Crystal, Space group, Functional, Incompressibility [GPa]
Li3ScAu12, "P6/mmm, No. 191", ML-r²SCAN, 113
Mg5RhPd4, "P4/mmm, No. 123", ML-r²SCAN, 108
Ti2VGa3, "Cmmm, No. 65", ML-r²SCAN, 124
Zr8Si2IrPd, "P4/mcc, No. 124", ML-r²SCAN, 134
KV(HPO3)2, "Cmc21, No. 36", ML-r2SCAN+U, 53
YMoMnSi2, "I-4m2, No. 119", ML-r²SCAN, 131
La12AlSi5, Immm, ML-r²SCAN, 43.0
Be3Nb5C3O16, "Pnma, No. 62", ML-r²SCAN, 175